Estimates from a network trained on simulations for materials that may not exist

When the (110) surface of La2PdGa intermetallic (No. 74) is calculated with ML-r2SCAN, the work function is 2.88 eV.